At the ML-r2SCAN level, a neutral O vacancy (VO) in TaNaO₂ (space group P6₃/mmc) (μ_O at the O-rich limit) shows an E_form of 6.15 eV.

According to ML-r²SCAN+rVV10, a neutral S vacancy (VS) in PtLiAsS₂ (space group P2₁) (μ_S at the S-rich limit) has an E_form of 2.13 eV.

According to ML-r2SCAN, a neutral Se vacancy (VSe) in kesterite ZnAg₂SiSe₄ (μ_Se at the Se-rich limit) has an E_form of 2.34 eV.

At the ML-r2SCAN level, a neutral Mg vacancy in CaMgTi2O6 (space group C2/c) (Mg-rich) shows an E_form of 9.80 eV.

According to ML-r2SCAN, a neutral Zn vacancy (VZn) in ZnMgTeS (space group R3m) (μ_Zn at the Zn-rich limit) has an E_form of 2.89 eV.

At the ML-r2SCAN level, a neutral Zn vacancy (VZn) in Zn₆Pt₅Pd (space group P2/m) (μ_Zn at the Zn-rich limit) shows an E_form of 1.52 eV.

At the ML-r²SCAN+rVV10 level, a neutral S vacancy (VS) in GaCdAgS₃ (space group Cm) (μ_S at the S-rich limit) shows an E_form of 1.96 eV.

According to ML-r2SCAN, a neutral N vacancy (VN) in Sr₈AsN₄ (space group C2/m) (μ_N at the N-rich limit) has an E_form of 0.94 eV.